Estimated by a model fitted to DFT

formula, functional, remark, ideal work of separation [J/m²]
Fm-3m LaP(100) on top of Pbca PdSe2(001), surrogate r2SCAN+rVV10, -, 0.8
P4/mbm Nb3Si2(110) on top of P-3m1 MgBr2(0001), surrogate r2SCAN+rVV10, this method failed a lab check: work of separation, 0.4
I4/mcm Hf2Si(001) on top of Fm-3m ThSe(100), surrogate r2SCAN+rVV10, -, 2.16
P4/mmm TiAlN2(001) [rock salt (100)] on top of Pm-3m Ca3PN(100), surrogate r2SCAN+rVV10, this method failed a lab check: work of separation, 1.43
R-3m PdCoO2(01-15) on top of P42/mnm IrO2(101), surrogate r2SCAN+rVV10, -, 2.09
Fm-3m Co(100) on top of C2/c Cu6Sn5(001), surrogate r2SCAN+rVV10, -, 2.93
Bi(0001) on KBr(110) (rock salt structure), surrogate r2SCAN+rVV10, this method failed a lab check: a work of adhesion's change between two substrates, 0.25
Re(0001)/Ti-terminated TiB2(0001), surrogate r2SCAN+rVV10, "this method has passed no lab check, and failed one on pairs that react", 5.61